# Approximate values from a learned model for possibly hypothetical materials

When a CaPdTeO6(10-12) slab (space group P-31c, No. 163) is calculated with ML-DFT (r2SCAN), the VBM depth below vacuum is 6.41 eV.
When a PtHfO4(010) slab (space group Pna2_1, No. 33) (from the bulk band edges) is calculated with ML-hybrid DFT (HSE06), the VBM depth below vacuum is 8.15 eV.
We ran ML-r2SCAN+rVV10 on Rb3Cd2NiF9 (space group Pc, No. 7) and found that its formation energy is -2.71 eV/atom.
When La6Fe2In (space group Immm, No. 71) is calculated with ML-DFT (r2SCAN), the plasma frequency is 1.71 eV.
We ran ML-r2SCAN, with HSE06's ε∞ on NaLi7Pb4O8 (space group Fdd2, No. 43) and found that its ε(0) is 15.8.
We ran ML-RPBE on an AgGaSi2P4(100) slab (space group I-4, No. 82) and found that its RPBE adsorption energy of N is -0.40 eV.
When Na3CuO2 (space group P4_2/mnm, No. 136) is calculated with ML-r2SCAN+U, the shear modulus is 19.7 GPa.
We ran ML-r2SCAN+rVV10 on Zr4Mn3Bi4Sb3 (space group P2_1/m, No. 11) and found that its formation energy is -0.41 eV/atom.